Surrogate-model predictions

Calculations on tin sesquisulfide (101) with a silicon(110) overlayer with ML-estimated r²SCAN+rVV10 yield an interface separation energy of 0.8 J/m^2. With ML-estimated r²SCAN+rVV10, we obtain for aluminum tantalate (010) with a barium selenide (100) overlayer an interface separation energy of 1.36 J/m^2. With ML-estimated r²SCAN+rVV10, we obtain for NdZn(100) with a titanium monosilicide (110) overlayer an interface separation energy of 2.57 J/m^2. With ML-estimated r²SCAN+rVV10, we obtain for indium(I) iodide (111) with a zinc selenide (110) overlayer an interface separation energy of 0.49 J/m^2. With ML-estimated r²SCAN+rVV10, we obtain for Fd-3m NdMg2(111) on R-3 Mo3Te4(10-11) an interface separation energy of 2 J/m^2. With ML-estimated r²SCAN+rVV10, we obtain for iron carbide (010) with a HfW₂(111) overlayer an interface separation energy of 5.55 J/m^2. With ML-estimated r²SCAN+rVV10, we obtain for barium disilicate (100) with a tungsten diphosphide (021) overlayer (remark: this method failed a lab check: work of separation) an interface separation energy of 0.48 J/m^2. Calculations on P63/mmc Zr(10-11) on P63/mmc RhTe(10-11) with ML-estimated r²SCAN+rVV10 yield an interface separation energy of 3.98 J/m^2. With ML-estimated r²SCAN+rVV10, we obtain for YCu₅(11-21) with a Cu₆Sn₅(110) overlayer an interface separation energy of 2.6 J/m^2. Calculations on strontium hafnate (101) with a tungsten carbide (10-10) overlayer with ML-estimated r²SCAN+rVV10 (remark: this method failed a lab check: work of separation) yield an interface separation energy of 1.52 J/m^2. With ML-estimated r²SCAN+rVV10, we obtain for Pm-3m Fe4N(110) on Pm-3m LaAlO3(110) (remark: this method failed a lab check: work of separation) an interface separation energy of 2.24 J/m^2. Calculations on ZrRh₃(100) with a niobium monoxide (100) overlayer with ML-estimated r²SCAN+rVV10 yield an interface separation energy of 4.94 J/m^2. Calculations on cerium(111) deposited on Mn5Si3-type pentatitanium trisilicide (10−10) with ML-estimated r²SCAN+rVV10 (remark: this method has passed no lab check, and failed one on pairs that react) yield a work of interfacial separation per unit area of 2.77 J/m^2. With ML-estimated r²SCAN+rVV10, we obtain for hafnium trisulfide (001) with a Hf₃Ge₂(110) overlayer (remark: this method failed a lab check: work of separation) an interface separation energy of 2.52 J/m^2. Calculations on CuPN₂(110) with a ruthenium dioxide (110) overlayer with ML-estimated r²SCAN+rVV10 (remark: this method failed a lab check: work of separation) yield an interface separation energy of 1.65 J/m^2. With ML-estimated r²SCAN+rVV10, we obtain for aluminum arsenide (110) with a lithium selenide (110) overlayer an interface separation energy of 1.31 J/m^2. Calculations on copper disulfide (100) with a NdGa₂(10-12) overlayer with ML-estimated r²SCAN+rVV10 yield an interface separation energy of 2.85 J/m^2. With ML-estimated r²SCAN+rVV10, we obtain for palladium(100) with a ScPt₃(100) overlayer an interface separation energy of 4.86 J/m^2. Calculations on bismuth triiodide (0001) with a barium fluoride (111) overlayer with ML-estimated r²SCAN+rVV10 yield an interface separation energy of 0.26 J/m^2. With ML-estimated r²SCAN+rVV10, we obtain for Im-3m Mo(110) on Cmc21 Cs2Se3(010) (remark: this method failed a lab check: work of separation) an interface separation energy of 1.57 J/m^2. Calculations on R-3m KHoS2(0001) on P213 RuGe(100) with ML-estimated r²SCAN+rVV10 yield an interface separation energy of 0.39 J/m^2. With ML-estimated r²SCAN+rVV10, we obtain for ruthenium(10-10) with a BaNb₇O₉(001) overlayer an interface separation energy of 2.52 J/m^2. Calculations on IrGe(011) with a zirconium disilicide (021) overlayer with ML-estimated r²SCAN+rVV10 yield an interface separation energy of 2.73 J/m^2. With ML-estimated r²SCAN+rVV10, we obtain for lead chloride (001) with a VNi₃(112) overlayer (remark: this method failed a lab check: work of separation) an interface separation energy of 1.2 J/m^2.